Learned estimates of DFT results (not calculations):

Sr0.5Pb0.5Hf0.75Ge0.25O3/BaTiO3 interface on a (001) BaTiO3 substrate by an ML model of a dielectric-dependent hybrid + spin-orbit coupling (remark: this method failed a lab check) → barrier height for electrons going from Sr0.5Pb0.5Hf0.75Ge0.25O3 to BaTiO3 -1.47 eV
orthorhombic KYF4 (Pnma), at 300 K by ML-r2SCAN → isotopically pure lattice thermal conductivity 2.69 W m-1 K-1
non-crystalline SiTiPZrOx (Si:Ti:P:Zr = 45:27:18:10) by ML-r2SCAN+rVV10 (remark: a learned potential made the glass) → elastic modulus (E) 67 GPa
triclinic Ag7Zn3Al2(-122) surface (P-1) by ML-BEEF-vdW, on RPBE's structures → BEEF-vdW hydrogen adsorption energy E_ads 0.22 eV
non-crystalline Si-Al-La-O-N (cation ratio Si:Al:La = 54:24:22, N/(N+O) = 0.24) by ML-r2SCAN (remark: a learned potential made the glass) → energy of formation (E_form) -2.67 eV atom⁻¹
rhombohedral Ti3P (R-3c) by ML-r2SCAN → bulk modulus B 146 GPa
trigonal PbThI6 (P-31c) by ML-r2SCAN+rVV10 → estimated band gap 2.78 eV
rhombohedral ScZrRe3Os(01-12) surface (R3m) by ML-r2SCAN → surface energy 2.82 J/m²
BaBeAlS4 (P-1) by ML-r2SCAN → hole effective mass 1.54 m_e
VS2 (P-3m1), S migration by the vacancy mechanism, path: the easiest by ML-r2SCAN+rVV10 on a learned potential's paths → diffusion barrier 0.93 eV
NiAl on ZnS(001) by ML-r2SCAN → interfacial energy 1.15 J/m²
Ni6GeO8 (Fm-3m) by ML-HSE06 → estimated band gap 4.45 eV
non-crystalline Ga–Si–P (19 at.% Ga, 16 at.% Si and 65 at.% P) by ML-r2SCAN+rVV10 (remark: a learned potential made the glass) → elastic modulus (E) 65 GPa
Ba3CaSi2 (Ibam), Al on Ca's site by ML-HSE06 (remark: further charges may be stable) → charge-state transition level (0/-1) referenced to the VBM 0.47 eV
orthorhombic CaIn2O4 (Fmmm), temperature: 300 by ML-r2SCAN → directionally averaged lattice thermal conductivity κl at 300 K for a monoisotopic composition (Peierls–Boltzmann equation, r2SCAN) 8.3 W m-1 K-1
hexagonal ordered MgSe0.8125S0.1875 (P63/mmc), V(Mg) by ML-r2SCAN+rVV10 with HSE06 band edges (remark: further charges may be stable) → charge-state transition level (+1/0) referenced to the VBM 0.23 eV
Pd (001) on paratellurite-type TeO2 (101) by ML-r2SCAN+rVV10 with HSE06 band edges → n-SBH 1.94 eV
Ta2AlC/ZnS (001) by ML-r2SCAN with HSE06 band edges (remark: this method failed a lab check) → n-SBH 0.95 eV
BaPd2As2 (P1) by ML-PBEsol → bulk modulus B 78 GPa
rhombohedral BiNi2SbO6 (R3) by ML-HSE06 → high-frequency dielectric constant ε∞ 4.90
tetragonal LiOH (001)/rhombohedral Ba3W2O9 (11-20) by ML-r2SCAN+rVV10 with HSE06 band edges → barrier height for holes going from LiOH to Ba3W2O9 -1.08 eV
cubic HfO2(110) surface (Fd-3m) by ML-r2SCAN → ionization potential (IP) 6.68 eV
Ge0.6875Si0.3125/Sn interface on a (001) AlAs substrate by ML-HSE06 + spin-orbit coupling (remark: this method failed a lab check) → barrier height for holes going from Si0.3125Ge0.6875 to Sn -0.32 eV
BaTi0.25Hf0.75O3/CaZrO3 interface on a (001) BaSn0.75Ge0.25O3 substrate by an ML model of a dielectric-dependent hybrid + spin-orbit coupling (remark: this method failed a lab check) → barrier height for holes going from BaHf0.75Ti0.25O3 to CaZrO3 0.22 eV